Estimates for ideal, clean interfaces

compound  theory  work of separation per unit area [J m-2]
hexagonal Ti2GaC(0001) on tetragonal Zr2Ni(101)  estimated r²SCAN+rVV10  3.7
Pm-3m FeNi3(111) on P63/mcm Ta5N6(0001)  estimated r²SCAN+rVV10  3.02